Formula  Symmetry  Case  Method  Remark  Result
PtSi3As2  P1  tin replacing arsenic, defect formation energy minimized over growth conditions  ML-r2SCAN with HSE06 band edges  further charges may be stable  ΔH_f (E_F = E_VBM + E_g/2) 1.13 eV
WYN3  P2_1/m  hydrogen in an interstitial position, defect formation energy minimized over growth conditions  ML-r2SCAN with HSE06 band edges  further charges may be stable  ΔH_f (E_F = E_VBM + E_g/2) 0.12 eV
SnCuCsS3  P4/mcc  nickel replacing copper  an ML model of the study of a defect (r2SCAN, against HSE06's band edges)  further charges may be stable  defect formation energy at mid-gap under the most favorable growth conditions 0.60 eV
SrVAsO6  P-31c  F on O's site, in the growth that favours it most  ML-r2SCAN with HSE06 band edges  further charges may be stable  ΔH_f (E_F = E_VBM + E_g/2) -0.48 eV
Zn3MnSe4  P-43m  manganese-on-zinc antisite defect, defect formation energy minimized over growth conditions  ML-r2SCAN with HSE06 band edges  further charges may be stable  ΔH_f (E_F = E_VBM + E_g/2) -0.09 eV
ordered Sn0.5Ge0.5O2  Cmmm  hydrogen in an interstitial position  an ML model of the study of a defect (r2SCAN, against HSE06's band edges)  further charges may be stable  defect formation energy at mid-gap under the most favorable growth conditions -0.34 eV
MgZnO2  P3m1  N on O's site, in the growth that favours it most  ML-r2SCAN with HSE06 band edges  further charges may be stable  ΔH_f (E_F = E_VBM + E_g/2) 2.63 eV
Sc3Am5Lu2O15  Pm  magnesium replacing scandium, defect formation energy minimized over growth conditions  ML-r2SCAN with HSE06 band edges  further charges may be stable  ΔH_f (E_F = E_VBM + E_g/2) -0.38 eV
Bi3Au3Ta2Mg  Cc  lead replacing bismuth, defect formation energy minimized over growth conditions  ML-r2SCAN with HSE06 band edges  further charges may be stable  ΔH_f (E_F = E_VBM + E_g/2) 0.35 eV
Zr3TiO8  I-42m  interstitial F, in the growth that favours it most  ML-r2SCAN with HSE06 band edges  further charges may be stable  ΔH_f (E_F = E_VBM + E_g/2) 1.76 eV
Ag2GeSe2S  Cmc2_1  germanium vacancy defect, defect formation energy minimized over growth conditions  ML-r2SCAN+rVV10 with HSE06 band edges  further charges may be stable  ΔH_f (E_F = E_VBM + E_g/2) 1.10 eV
AgZnGaTe3  Cm  Li on Zn's site, in the growth that favours it most  ML-r2SCAN+rVV10 with HSE06 band edges  further charges may be stable  ΔH_f (E_F = E_VBM + E_g/2) -0.09 eV